- Y2OS2 in Cm: ML-r2SCAN and r2SCAN+rVV10 ionic permittivity 10.1